Machine-learning estimates for possibly hypothetical materials (not first-principles results).

Sm3InS6 (space group Pnnm), interstitial Sm
functional: ML-HSE06
remark: further charges may be stable; 4f levels left out
transition level ε(0/-1) measured from the VBM: 1.98 eV

LiPrTe2 (space group Fd-3m), Te-site N
functional: ML-r2SCAN+rVV10 with HSE06 band edges
remark: further charges may be stable; 4f levels left out
transition level ε(0/-1) measured from the VBM: 0.03 eV

NaScTe2 (space group P-3m1), Na-site Sr
functional: ML-HSE06
remark: further charges may be stable
transition level ε(0/-1) measured from the VBM: 1.54 eV

Tl2HfO3 (space group P2_1/m), Hf-site Al
functional: ML-r2SCAN+rVV10 with HSE06 band edges
remark: further charges may be stable
transition level ε(0/-1) measured from the VBM: 0.26 eV

CaBe2N2 (space group I4/mcm), interstitial N
functional: ML-HSE06
remark: further charges may be stable
transition level ε(0/-1) measured from the VBM: 1.68 eV

Zn2VN3 (space group Cmc2_1), vanadium-site Mn
functional: ML-HSE06
remark: further charges may be stable
transition level ε(0/-1) measured from the VBM: 1.42 eV

Sc2O3 (space group Ia-3), F on O's site
functional: ML-HSE06
remark: further charges may be stable
transition level ε(0/-1) measured from the VBM: 5.53 eV

Er3B5O12 (space group Pmna), O-site N
functional: ML-HSE06
remark: further charges may be stable; 4f levels left out
transition level ε(0/-1) measured from the VBM: 2.06 eV

CuAlSnSe4 (space group I-4), Se-site N
functional: ML-HSE06
remark: further charges may be stable
transition level ε(0/-1) measured from the VBM: 0.67 eV

In2TeS2 (space group I4_1md), Te-site vacancy
functional: ML-r2SCAN+rVV10 with HSE06 band edges
remark: further charges may be stable
transition level ε(0/-1) measured from the VBM: 1.92 eV

Li2Al2SeS3 (space group C2), Se on Al's site
functional: ML-r2SCAN with HSE06 band edges
remark: further charges may be stable
transition level ε(0/-1) measured from the VBM: 2.16 eV

Cs2K2TcMoF12 (space group P-31c), F-site vacancy
functional: ML-DD-RSH-CAM
remark: further charges may be stable
transition level ε(0/-1) measured from the VBM: 6.82 eV

LiIn3AlGeSb3 (space group Cm), Sb-site vacancy
functional: ML-HSE06
remark: further charges may be stable
transition level ε(0/-1) measured from the VBM: 0.33 eV

natrotantite (Na2Ta4O11), Ta-site C
functional: ML-HSE06
remark: further charges may be stable
transition level ε(0/-1) measured from the VBM: 1.36 eV

Mg2SbN3 (space group Cmc2_1), Sb-site Fe
functional: ML-HSE06
remark: further charges may be stable
transition level ε(0/-1) measured from the VBM: 1.58 eV

CaSiO3 (space group P2_1/c), Ca-site Li
functional: ML-DD-RSH-CAM
remark: further charges may be stable
transition level ε(0/-1) measured from the VBM: 2.92 eV

Tm6UO12 (space group R-3), U-site Nb
functional: ML-r2SCAN with HSE06 band edges
remark: further charges may be stable; 4f levels left out
transition level ε(0/-1) measured from the VBM: 1.01 eV

Nd2BeO4 (space group P2_1/c), O-site vacancy
functional: ML-HSE06
remark: further charges may be stable; 4f levels left out
transition level ε(0/-1) measured from the VBM: 5.20 eV

SrBe2As2 (space group Pnma), O on As's site
functional: ML-r2SCAN with HSE06 band edges
remark: further charges may be stable
transition level ε(0/-1) measured from the VBM: 1.17 eV

Ba4RhNbO8 (space group Cmmm), Rh antisite on the Nb site
functional: ML-r2SCAN with HSE06 band edges
remark: further charges may be stable
transition level ε(0/-1) measured from the VBM: 0.95 eV

InScP2 (space group I-42d), P antisite on the In site
functional: ML-HSE06
remark: further charges may be stable
transition level ε(0/-1) measured from the VBM: 1.93 eV

Si3P4 (space group P63/m), P on Si's site
functional: ML-r2SCAN with HSE06 band edges
remark: further charges may be stable
transition level ε(0/-1) measured from the VBM: 1.28 eV

BaAgP (space group P-62m), Ag-site vacancy
functional: ML-HSE06
remark: further charges may be stable
transition level ε(0/-1) measured from the VBM: 0.00 eV

KCdAlTe3 (space group C2/c), K vacancy
functional: ML-HSE06
remark: further charges may be stable
transition level ε(0/-1) measured from the VBM: 0.19 eV

ordered FeSe1.5S0.5 (space group P2_1), Se-site N
functional: ML-r2SCAN+rVV10 with HSE06 band edges
remark: further charges may be stable
transition level ε(0/-1) measured from the VBM: 0.96 eV

Er2HfTe5 (space group Pnma), Hf-site Zr
functional: ML-HSE06
remark: further charges may be stable; 4f levels left out
transition level ε(0/-1) measured from the VBM: 1.12 eV

AgMg2GaSe4 (space group I-42m), Ag-site vacancy
functional: ML-r2SCAN with HSE06 band edges
remark: further charges may be stable
transition level ε(0/-1) measured from the VBM: 0.40 eV

Ga2O2(SeO3) (space group Aem2), O-site N
functional: ML-r2SCAN+rVV10 with HSE06 band edges
remark: further charges may be stable
transition level ε(0/-1) measured from the VBM: 1.85 eV

ordered Ga0.5Al1.5O3 (space group R-3), Al-site Sb
functional: ML-HSE06
remark: further charges may be stable
transition level ε(0/-1) measured from the VBM: 6.23 eV

EuAl2Te4 (space group P4/nbm), Eu on Te's site
functional: ML-r2SCAN+rVV10 with HSE06 band edges
remark: further charges may be stable
transition level ε(0/-1) measured from the VBM: 1.26 eV

antifluorite Mg2C, Mg-site Ta
functional: ML-HSE06
remark: further charges may be stable
transition level ε(0/-1) measured from the VBM: 1.67 eV

ordered Mg0.75Zn0.25O (space group P-43m), Mg-site Cr
functional: ML-HSE06
remark: further charges may be stable
transition level ε(0/-1) measured from the VBM: 4.58 eV